| compound | space group | system | method | remark | result |
|---|---|---|---|---|---|
| KGaH$_{4}$ | P4$_{2}$/nmc, #137 | - | ML-r2SCAN meta-GGA | - | modulus of hydrostatic compression 13 GPa |
| hexagonal Ru(10$\bar{1}$0) covered by tetragonal IrO$_{2}$(110) | - | - | ML-r2SCAN+rVV10 | - | closest atomic contact across the interface 1.95 Å |
| ScZr2Cu3 | P4/mmm | - | ML-r2SCAN+rVV10 | - | average volume per atom 17.1 Å3/atom |
| BaMoO$_{4}$ | Cmc2$_{1}$, #36 | - | ML-r2SCAN+SOC | - | conduction band spin-splitting energy 10.4 meV |
| Hf$_{4}$SrGa$_{3}$N$_{6}$ | Im$\bar{3}$m, #229 | - | ML-r2SCAN meta-GGA | - | modulus of elasticity 262 GPa |
| BaDy$_{2}$S$_{4}$ | Cc, #9 | - | ML-r2SCAN meta-GGA | - | Debye temperature Θ$_{D}$ based on the mean phonon frequency ⟨ω⟩ 327 K |
| ZrOS | P213 | Fe on Zr's site, in the growth that favours it most | ML-r2SCAN with HSE06 band edges | further charges may be stable | formation energy at the VBM for charge state +2 2.66 eV |
| Ba$_{2}$Bi$_{2}$O$_{5}$ | P2$_{1}$/c, #14 | at 300 K | ML-r2SCAN meta-GGA | - | median free path ℓ of the phonons that carry heat 6.1 nm |
| K$_{5}$Pb$_{3}$As$_{3}$ | Pnma, #62 | - | ML-r2SCAN+rVV10 shifted to the HSE06 gap | - | direct-transition absorption onset at α = 1 × 10⁴ cm⁻¹ 1.15 eV |
| LiInF$_{4}$ | Pbcn, #60 | at 300 K | ML-r2SCAN meta-GGA | - | phonon thermal diffusivity D$_{ph}$ 1.11 mm²/s |
| CaRhTa$_{2}$N$_{4}$ | Cmcm, #63 | - | ML-r2SCAN meta-GGA | - | interband ε$_{2}$ averaged over 800–2500 nm 10.0 |
| Ra$_{3}$Li$_{2}$Ge$_{2}$Sb$_{3}$Cl$_{3}$O$_{11}$ | C2/m, #12 | Sb antisite on the Ra site (Sb$_{\mathrm{Ra}}$), in the growth that favours it most | ML-r2SCAN with HSE06 band edges | further charges may be stable | formation energy at the VBM for charge state -1 4.30 eV |
| Mg$_{2}$TaGeB$_{8}$ | P6/mmm, #191 | - | ML-r2SCAN meta-GGA | - | elastic tensor component C$_{44}$ 70.1 GPa |
| Zr6GaO2 | P-31m | - | ML-r2SCAN meta-GGA | - | sound velocity v$_{T}$ (shear mode) 2.94 km/s |
| CaHf(AsO$_{4}$)$_{2}$ | C2/m, #12 | - | ML-r2SCAN meta-GGA | - | wavenumber of the highest-lying longitudinal polar phonon 981 cm^-1 |
| Y5PtP4 | I4/mmm | - | ML-r2SCAN+rVV10 | - | elastic tensor component C$_{66}$ 89.1 GPa |